# Approximate values from a learned model for materials that may not exist

ML-r²SCAN gives Pb in the Rh matrix (T = 450 K) a free energy of segregation to grain boundaries of -0.90 eV.
an ML model of a learned potential gives amorphous Sb13S19Te51Se17 a density of 5.12 g/cm³.
ML-r²SCAN gives Mn4S6Sn [C222, #21] a bulk modulus of 42.8 GPa.
ML-r²SCAN+rVV10 gives the (100) surface of TlAlSe2 [C2/c] a surface energy of 0.24 J/m².
ML-r²SCAN+rVV10 predicts that amorphous HfAsTe (atomic ratio Hf:As:Te = 38:27:35) (remark: a learned potential made the glass) has a Young's modulus of 49.5 GPa.
ML-r²SCAN+rVV10 gives amorphous B64Zr18Al14Fe4 oxynitride with 38% N (remark: a learned potential made the glass) a density of 3.10 g/cm³.
ML-r²SCAN predicts that Bi3AlO6 [Cc] has a hole mass of 3.04 m_e.
ML-r²SCAN predicts that amorphous Si21.4Na17.5Mg4.8O56.3 (remark: a learned potential made the glass) has a static dielectric constant of 6.16.